# Neural-network predictions for possibly hypothetical materials

At the ML-HSE06 level, Cr2Cd3Se5S in Pmm2 shows an index of refraction of 2.73.
At the ML-HSE06 level, Ca4AuN2Cl3 in R-3m shows an index of refraction of 2.08.
According to ML-HSE06, Ba2TaN3 in Cmc21 has an index of refraction of 2.25.
According to ML-r2SCANh, of the electrons alone, at long wavelengths, the lanthanum zirconium oxide La14Zr12O45 in P312 has an index of refraction of 2.08.